Machine-learning estimates, not calculations

CoAl(110) (Pm-3m) covered by Co(10-10) (P63/mmc) by ML-estimated r2SCAN+rVV10 -> ideal work of separation 4.14 J/m²
K2PtCl6(110) (Fm-3m) covered by PdHg(110) (P4/mmm) by ML-estimated r2SCAN+rVV10 (remark: this method failed a lab check: work of separation) -> ideal work of separation 0.41 J/m²
KTbS2(0001) (R-3m) covered by MoGe2(001) (Pnma) by ML-estimated r2SCAN+rVV10 (remark: this method failed a lab check: work of separation) -> ideal work of separation 0.4 J/m²
Pb(111)/Si-terminated CoSi(111) by ML-estimated r2SCAN+rVV10 (remark: this method has passed no lab check, and failed one on pairs that react) -> ideal work of separation 1.83 J/m²
Ni3Sn4(100) (C2/m) covered by Mo(110) (Im-3m) by ML-estimated r2SCAN+rVV10 -> ideal work of separation 3.62 J/m²
AlNbO4(001) (C2/m) covered by AgInSe2(103) (I-42d) by ML-estimated r2SCAN+rVV10 -> ideal work of separation 0.26 J/m²
P2/c LuTaO4(010) on R-3m MgAl2Se4(0001) by ML-estimated r2SCAN+rVV10 -> ideal work of separation 0.28 J/m²
KSmS2(0001) (R-3m) covered by TmAu(100) (Pm-3m) by ML-estimated r2SCAN+rVV10 (remark: this method failed a lab check: work of separation) -> ideal work of separation 0.44 J/m²
SrGa4(112) (I4/mmm) covered by Ta2AlC(0001) (P63/mmc) by ML-estimated r2SCAN+rVV10 -> ideal work of separation 3.24 J/m²
C(110) (Fd-3m) covered by La(100) (Fm-3m) by ML-estimated r2SCAN+rVV10 (remark: this method failed a lab check: work of separation) -> ideal work of separation 4.03 J/m²
Ga(010)/PbWO4(001) by ML-estimated r2SCAN+rVV10 (remark: this method failed a lab check: a work of adhesion's change between two substrates) -> ideal work of separation 0.5 J/m²
CaZrO3(100) (Pnma) covered by Rb2O(110) (Fm-3m) by ML-estimated r2SCAN+rVV10 -> ideal work of separation 1.12 J/m²
Zn(0001) (P63/mmc) covered by TiRe(111) (Pm-3m) by ML-estimated r2SCAN+rVV10 -> ideal work of separation 3.42 J/m²
R-3m NaYS2(0001) on Fm-3m Rb2SnCl6(111) by ML-estimated r2SCAN+rVV10 -> ideal work of separation 0.37 J/m²
Co2B(110) (I4/mcm) covered by NbRu(110) (P4/mmm) by ML-estimated r2SCAN+rVV10 -> ideal work of separation 5.54 J/m²
BaSiO3(001) (P212121) covered by RuO2(100) (P42/mnm) by ML-estimated r2SCAN+rVV10 (remark: this method failed a lab check: work of separation) -> ideal work of separation 1 J/m²
Cu2HgGeS4(001) (I-42m) covered by TiGa3(001) (I4/mmm) by ML-estimated r2SCAN+rVV10 (remark: this method failed a lab check: work of separation) -> ideal work of separation 1.91 J/m²
R-3m Ca2PI(10-14) on Pa-3 MgSe2(110) by ML-estimated r2SCAN+rVV10 -> ideal work of separation 0.95 J/m²
Cmcm YGe(111) on P-3m1 Pr2O3(0001) by ML-estimated r2SCAN+rVV10 (remark: this method failed a lab check: work of separation) -> ideal work of separation 1.32 J/m²
NbBO4(100) (I41/amd) covered by LaRh2(111) (Fd-3m) by ML-estimated r2SCAN+rVV10 (remark: this method failed a lab check: work of separation) -> ideal work of separation 1.78 J/m²
ThTe(111) (Pm-3m) covered by YIr2(111) (Fd-3m) by ML-estimated r2SCAN+rVV10 -> ideal work of separation 4.61 J/m²
Pnma TcP3(100) on P-3m1 MgAl2C2(10-11) by ML-estimated r2SCAN+rVV10 -> ideal work of separation 1.12 J/m²
LaRu2(100) (Fd-3m) covered by FeNi(001) (P4/mmm) by ML-estimated r2SCAN+rVV10 -> ideal work of separation 3.68 J/m²
PrPt2(110) (Fd-3m) covered by Cs(110) (Im-3m) by ML-estimated r2SCAN+rVV10 -> ideal work of separation 0.96 J/m²
PtTe2(0001) (P-3m1) covered by Ti3InN(100) (Pm-3m) by ML-estimated r2SCAN+rVV10 -> ideal work of separation 1.65 J/m²
P4/mmm MnIr(112) on Fd-3m LiGa(111) by ML-estimated r2SCAN+rVV10 -> ideal work of separation 2.73 J/m²
Ba2PCl(10-14) (R-3m) covered by LaTe(100) (Fm-3m) by ML-estimated r2SCAN+rVV10 (remark: this method failed a lab check: work of separation) -> ideal work of separation 1.02 J/m²
K(110) (Im-3m) covered by YH2(110) (Fm-3m) by ML-estimated r2SCAN+rVV10 -> ideal work of separation 0.58 J/m²
Co2FeAl(111) (Fm-3m) covered by PtAl(111) (P213) by ML-estimated r2SCAN+rVV10 -> ideal work of separation 4.73 J/m²
ScPt3(110) (Pm-3m) covered by YRh2(100) (Fd-3m) by ML-estimated r2SCAN+rVV10 -> ideal work of separation 4.17 J/m²
TiO2(101) (I41/amd) covered by NiF2(101) (P42/mnm) by ML-estimated r2SCAN+rVV10 -> ideal work of separation 0.76 J/m²
Au(111) (Fm-3m) covered by Y5Ge3(0001) (P63/mcm) by ML-estimated r2SCAN+rVV10 -> ideal work of separation 3.13 J/m²